Estimated by a model fitted to DFT

When a vacancy of O next to interstitial Li in monoclinic HfO2 (P21/c) is calculated with estimated HSE06 (remark: shallow levels aren't counted), the transition level above valence band (+3/+1) is 3.4 eV.